Estimated by a model fitted to DFT

At the ML-predicted HSE06 level, W on Ge's site next to interstitial Cr in zinc-blende SiGe (F-43m) (an ordered alloy) (remark: shallow levels aren't counted) shows a (0/+1) donor level above the valence band of 0.76 eV.
At the ML-estimated HSE06 level, a Sn atom occupying a Si lattice site next to a Mg atom occupying a Si lattice site in beta-N₄Si₃ shows a pair binding energy for Fermi level in the middle of the gap (energy cost of separating the pair) of -0.11 eV.
At the surrogate r2SCAN level, H migration by the interstitial mechanism in InGaAs2 (P-4m2) (ordered zinc-blende, charge -1) shows a migration barrier of 0.74 eV.
At the estimated r2SCAN level, Ga migration by the vacancy mechanism in Pt (Fm-3m) (fcc, on Pt's site, paired with a vacancy of Pt) shows a migration barrier of 1.21 eV.
According to ML-estimated HSE06, a Ni interstitial next to a Ge atom occupying a Zr lattice site in monoclinic O₂Zr (No. 14) has a pair binding energy for neutral defects (energy cost of separating the pair) of 0.96 eV.
At the ML-estimated HSE06 level, Sr diffusing interstitially in diamond-cubic C (2+ charge state) shows a migration barrier of 2.8 eV.
According to surrogate HSE06, a Be interstitial next to a La atom occupying a Ga lattice site in alpha-GaN has a pair binding energy for (La_Ga–Beᵢ)[+2] formed from La_Ga[0] + Beᵢ[+2] (energy cost of separating the pair) of 0.41 eV.
According to ML-predicted HSE06, a S atom occupying an O lattice site next to a Cu atom occupying a Mg lattice site in MgO (No. 225) has a pair binding energy for (Cu_Mg–S_O)[+1] formed from Cu_Mg[+1] + S_O[0] (energy cost of separating the pair) of 1.06 eV.
At the estimated r2SCAN level, C migration by the interstitial mechanism in ZnO (P63mc) (wurtzite, charge -2) shows a migration barrier of 1.44 eV.
According to ML-estimated r2SCAN, vacancy-assisted diffusion of substitutional Sc on C sites in 4H-CSi (2- charge state) has a migration barrier of 4.17 eV.
According to ML-estimated HSE06, a Sr atom occupying a Hf lattice site next to a B atom occupying a Hf lattice site in monoclinic HfO₂ (No. 14) has a pair binding energy for (B_Hf–Sr_Hf)[-3] formed from B_Hf[-1] + Sr_Hf[-2] (energy cost of separating the pair) of 0.58 eV.
At the ML-HSE06 level, a Sr atom occupying a Ga lattice site next to a Se atom occupying an O lattice site in GaInO₄Zn (No. 10) (alloy with ordered site occupancy) (remark: shallow levels aren't counted) shows a (+1/+3) transition level above the valence band of 0.93 eV.
According to ML-estimated HSE06, Be on Al's site next to F on As's site in zinc-blende AlAs (F-43m) has a pair binding energy for Fermi level at the conduction band minimum (energy cost of separating the pair) of 0.06 eV.
According to ML-estimated HSE06, a C atom occupying an O lattice site next to an As atom occupying an O lattice site in β-Ga₂O₃ has a pair binding energy for neutral defects (energy cost of separating the pair) of 1.71 eV.
According to estimated HSE06, a K interstitial next to a Cr interstitial in ceria (CeO₂) (No. 225) has a pair binding energy for (Crᵢ–Kᵢ)[+4] formed from Crᵢ[+3] + Kᵢ[+1] (energy cost of separating the pair) of -0.17 eV.
According to ML-estimated HSE06, Si on Al's site next to Sn on Al's site in wurtzite AlN (P63mc) (remark: shallow levels aren't counted) has a (0/+2) transition level above the valence band of 3.87 eV.